{"compound": "ScKRb2Cl6", "space_group": "Fm-3m", "method": "ML-r2SCAN+rVV10", "electron effective mass m* [m0]": 5.2}
{"compound": "InFeLi2Se4", "space_group": "P21/c", "method": "ML-DFT (r2SCAN)", "electron effective mass m* [m0]": 11.5}
{"compound": "NbAl11La6O28", "space_group": "Aea2", "method": "ML-DFT (r2SCAN)", "electron effective mass m* [m0]": 12.0}
{"compound": "potassium germanide", "space_group": "P-43n", "method": "ML-DFT (r2SCAN)", "electron effective mass m* [m0]": 0.84}
{"compound": "ZnPSeS2", "space_group": "C2/m", "method": "ML-r2SCAN+rVV10", "electron effective mass m* [m0]": 0.29}
{"compound": "Rb3HgSi7", "space_group": "Cm", "method": "ML-DFT (r2SCAN)", "electron effective mass m* [m0]": 0.59}
{"compound": "LaCrO3", "space_group": "R-3c", "method": "ML-r2SCAN+U", "electron effective mass m* [m0]": 1.03}
{"compound": "C24H22N4O8S2", "space_group": "P-1", "method": "ML-r2SCAN+rVV10", "electron effective mass m* [m0]": 7.0}